MnC2H3PO6·2H2O in P21/c, No. 14 was studied in ML-r2SCAN+U+rVV10, where its electron effective mass equals 13.8 m_e.
Ni4B3 on a ZnO (0001) substrate was studied in ML-r2SCAN with HSE06 band edges (remark: this method failed a lab check), where its n-SBH equals -0.31 eV.